These notes report only estimates from a machine-learned model of what the named methods would give, not calculations or measurements. Some random noise has been added.

With estimated HSE06, the association energy (energy released on pairing, with all species neutral) for one C atom in an interstitial position and C substituting for O on neighbouring sites in hexagonal La2O3 is 4.7 eV.
Applied to Te occupying one C site and the Na_i defect on neighbouring sites in 3C-SiC, estimated HSE06 gives the defect-pair binding energy (all species neutral, positive for attraction) as about -0.1 eV.
Note that the estimated HSE06 complex binding energy (sum of the two neutral formation energies minus that of the neutral pair) for interstitial Pt paired with a single Ni atom replacing C at nearest-neighbour distance in diamond is 6.8 eV.
For the nearest-neighbour pair of the Cr-on-Cd substitution and one Na atom in an interstitial position in zinc-blende CdTe, the neutral complex binding energy at the estimated HSE06 level of theory is 0.42 eV.
Q: What is the estimated HSE06 binding energy (separated minus paired, all defects neutral) for Zr substituting for Ga and a vacancy left by a missing P atom on neighbouring sites in zinc-blende GaP? A: 1.4 eV.
For the Ba-on-Al substitution directly beside the Co_i defect in LaAlO3 (R-3c) (remark: all defects neutral), the binding energy at the estimated HSE06 level of theory is 4.5 eV.
In the case of the 1NN complex of substitutional Br on the Te site with As substituting for Te in CdTe, the pair binding strength (energy by which the neutral pair lies below its separate neutral constituents) from estimated HSE06 is 1.7 eV.
Modelling Cu occupying one B site and an interstitial vanadium atom on neighbouring sites in cubic BN with estimated HSE06, one finds that the pair binding strength (energy by which the neutral pair lies below its separate neutral constituents) is 5.3 eV.
We report the estimated HSE06 association energy (energy released on pairing, with all species neutral) for Fe at an interstitial site and the Cr interstitial in adjacent positions in the α-quartz SiO2 lattice as 2.2 eV.
Estimated pair binding energy (energy of the isolated neutral defects minus that of the neutral pair) for the C-on-Zr substitution next to interstitial F in monoclinic ZrO2 (estimated HSE06): 0.8 eV.
The table lists the estimated HSE06 pairwise binding energy for the first-neighbour pair formed by the Ca_Cd substitutional defect and a vacancy left by a missing Te atom in zinc-blende CdTe (remark: all defects neutral) as 0.49 eV.
[estimated HSE06] The binding energy (cost of moving the two defects far apart, all species neutral) for one Pt atom in place of a host Al atom in the first coordination shell of Se on the N sublattice in AlN (P63mc) is 2.4 eV.
The estimated HSE06 result for the pair binding energy (neutral charge states, negative if unbound) of Ni occupying one W site next to Bi on the S sublattice in monolayer WS2 is 1.0 eV.
The table lists the estimated HSE06 binding energy for the Si_S substitutional defect and Mo occupying one W site side by side in monolayer WS2 (remark: all defects neutral) as 1.1 eV.
